Si₁₋ₓGeₓ (x = 0.3125)/AlAs heterojunction, strained to InP (001)
functional: ML-HSE06 + spin-orbit coupling
remark: this method failed a lab check
conduction band discontinuity ΔEc (positive if higher in AlAs): 0.54 eV

Zn0.875Cd0.125Se/GaAs0.8125Sb0.1875 on Zn0.875Cd0.125Se(001)
functional: ML-HSE06 + spin-orbit coupling
remark: this method failed a lab check
conduction band discontinuity ΔEc (positive if higher in GaAs₀.₈₁₂₅Sb₀.₁₈₇₅): -0.05 eV

In₀.₅₆₂₅Al₀.₄₃₇₅As₀.₅Sb₀.₅/In₀.₆₂₅Al₀.₁₂₅Ga₀.₂₅As₀.₀₆₂₅P₀.₉₃₇₅ heterojunction, strained to InP (001)
functional: ML-HSE06 + spin-orbit coupling
remark: this method failed a lab check
conduction band discontinuity ΔEc (positive if higher in In₀.₆₂₅Al₀.₁₂₅Ga₀.₂₅As₀.₀₆₂₅P₀.₉₃₇₅): -0.21 eV

Hg0.5Mg0.5Te/InAs on Zn0.25Mg0.75Te(001)
functional: ML-HSE06 + spin-orbit coupling
remark: this method failed a lab check
conduction band discontinuity ΔEc (positive if higher in InAs): -0.94 eV

AlₓGa₁₋ₓP (x = 0.0625)/AlN heterojunction, strained to GaAs (001)
functional: ML-HSE06 + spin-orbit coupling
remark: this method failed a lab check
conduction band discontinuity ΔEc (positive if higher in AlN): 0.88 eV

Al₀.₅Ga₀.₅As₀.₆₂₅Sb₀.₃₇₅/Al₀.₈₇₅Ga₀.₁₂₅As₀.₁₂₅Sb₀.₈₇₅ heterojunction, strained to In₀.₉₃₇₅Ga₀.₀₆₂₅P (001)
functional: ML-HSE06 + spin-orbit coupling
remark: this method failed a lab check
conduction band discontinuity ΔEc (positive if higher in Al₀.₈₇₅Ga₀.₁₂₅As₀.₁₂₅Sb₀.₈₇₅): -0.06 eV

ZnS0.625Te0.375/In0.125Ga0.875As0.625P0.375 on GaAs(110)
functional: ML-HSE06 + spin-orbit coupling
remark: this method failed a lab check
conduction band discontinuity ΔEc (positive if higher in In₀.₁₂₅Ga₀.₈₇₅As₀.₆₂₅P₀.₃₇₅): -0.14 eV

Si₁₋ₓGeₓ (x = 0.78125)/Sn heterojunction, strained to Si₀.₅Ge₀.₅ (001)
functional: ML-HSE06 + spin-orbit coupling
remark: this method failed a lab check
conduction band discontinuity ΔEc (positive if higher in Sn): -0.12 eV

Ge₁₋ₓSnₓ (x = 0.09375)/Ge₁₋ₓSnₓ (x = 0.0625) heterojunction, strained to Ge (001)
functional: ML-HSE06 + spin-orbit coupling
remark: this method failed a lab check
conduction band discontinuity ΔEc (positive if higher in Ge₀.₉₃₇₅Sn₀.₀₆₂₅): 0.02 eV

In0.375Ga0.625P/Al0.4375Ga0.5625As0.75P0.25 on GaAs(110)
functional: ML-HSE06 + spin-orbit coupling
remark: this method failed a lab check
conduction band discontinuity ΔEc (positive if higher in Al₀.₄₃₇₅Ga₀.₅₆₂₅As₀.₇₅P₀.₂₅): 0.13 eV

ZnₓCd₁₋ₓTe (x = 0.25)/Zn₀.₁₈₇₅Cd₀.₅Mg₀.₃₁₂₅Te heterojunction, strained to CdTe (001)
functional: ML-HSE06 + spin-orbit coupling
remark: this method failed a lab check
conduction band discontinuity ΔEc (positive if higher in Zn₀.₁₈₇₅Cd₀.₅Mg₀.₃₁₂₅Te): 0.26 eV

In₀.₀₆₂₅Ga₀.₉₃₇₅As₀.₀₆₂₅Sb₀.₉₃₇₅/Al₀.₉₃₇₅Ga₀.₀₆₂₅As₀.₀₆₂₅Sb₀.₉₃₇₅ heterojunction, strained to In₀.₆₂₅Al₀.₃₇₅As (001)
functional: ML-HSE06 + spin-orbit coupling
remark: this method failed a lab check
conduction band discontinuity ΔEc (positive if higher in Al₀.₉₃₇₅Ga₀.₀₆₂₅As₀.₀₆₂₅Sb₀.₉₃₇₅): 0.15 eV

In0.5625Ga0.4375As0.25P0.75/In0.25Al0.75As on InP(001)
functional: ML-HSE06 + spin-orbit coupling
remark: this method failed a lab check
conduction band discontinuity ΔEc (positive if higher in In₀.₂₅Al₀.₇₅As): 0.48 eV

InAs₁₋ₓSbₓ (x = 0.125)/AlAs₁₋ₓSbₓ (x = 0.9375) heterojunction, strained to GaSb (001)
functional: ML-HSE06 + spin-orbit coupling
remark: this method failed a lab check
conduction band discontinuity ΔEc (positive if higher in AlAs₀.₀₆₂₅Sb₀.₉₃₇₅): 1.39 eV

Al₀.₂₅Ga₀.₇₅P₀.₁₈₇₅Sb₀.₈₁₂₅/AlSb heterojunction, strained to MgTe (110)
functional: ML-HSE06 + spin-orbit coupling
remark: this method failed a lab check
conduction band discontinuity ΔEc (positive if higher in AlSb): 0.82 eV

Al0.3125Ga0.6875As/ZnS0.1875Se0.8125 on Zn0.5Mg0.5S(001)
functional: ML-HSE06 + spin-orbit coupling
remark: this method failed a lab check
conduction band discontinuity ΔEc (positive if higher in ZnS₀.₁₈₇₅Se₀.₈₁₂₅): -0.22 eV

InAs0.9375Sb0.0625/In0.625Ga0.375As0.625Sb0.375 on InP(001)
functional: ML-HSE06 + spin-orbit coupling
remark: this method failed a lab check
conduction band discontinuity ΔEc (positive if higher in In₀.₆₂₅Ga₀.₃₇₅As₀.₆₂₅Sb₀.₃₇₅): 0.30 eV

ZnₓCd₁₋ₓSe (x = 0.625)/Cd₀.₂₅Mg₀.₇₅S₀.₃₇₅Se₀.₆₂₅ heterojunction, strained to InP (110)
functional: ML-HSE06 + spin-orbit coupling
remark: this method failed a lab check
conduction band discontinuity ΔEc (positive if higher in Cd₀.₂₅Mg₀.₇₅S₀.₃₇₅Se₀.₆₂₅): 0.53 eV

InₓGa₁₋ₓP (x = 0.375)/Si₁₋ₓGeₓ (x = 0.15625) heterojunction, strained to Ge (001)
functional: ML-HSE06 + spin-orbit coupling
remark: this method failed a lab check
conduction band discontinuity ΔEc (positive if higher in Si₀.₈₄₃₇₅Ge₀.₁₅₆₂₅): -0.74 eV

InₓGa₁₋ₓAs (x = 0.9375)/GaP₁₋ₓSbₓ (x = 0.8125) heterojunction, strained to GaSb (001)
functional: ML-HSE06 + spin-orbit coupling
remark: this method failed a lab check
conduction band discontinuity ΔEc (positive if higher in GaP₀.₁₈₇₅Sb₀.₈₁₂₅): 0.72 eV

ZnₓCd₁₋ₓSe (x = 0.1875)/MgSe₁₋ₓTeₓ (x = 0.75) heterojunction, strained to InP (001)
functional: ML-HSE06 + spin-orbit coupling
remark: this method failed a lab check
conduction band discontinuity ΔEc (positive if higher in MgSe₀.₂₅Te₀.₇₅): 1.35 eV

InₓAl₁₋ₓSb (x = 0.0625)/AlAs heterojunction, strained to MgSe₀.₃₇₅Te₀.₆₂₅ (001)
functional: ML-HSE06 + spin-orbit coupling
remark: this method failed a lab check
conduction band discontinuity ΔEc (positive if higher in AlAs): -0.73 eV

InAs₁₋ₓPₓ (x = 0.375)/AlSb heterojunction, strained to GaAs (001)
functional: ML-HSE06 + spin-orbit coupling
remark: this method failed a lab check
conduction band discontinuity ΔEc (positive if higher in AlSb): 0.44 eV

Si₁₋ₓGeₓ (x = 0.5625)/Si₀.₀₉₃₇₅Ge₀.₈₄₃₇₅Sn₀.₀₆₂₅ heterojunction, strained to Si₀.₇₅Ge₀.₂₅ (110)
functional: ML-HSE06 + spin-orbit coupling
remark: this method failed a lab check
conduction band discontinuity ΔEc (positive if higher in Si₀.₀₉₃₇₅Ge₀.₈₄₃₇₅Sn₀.₀₆₂₅): -0.08 eV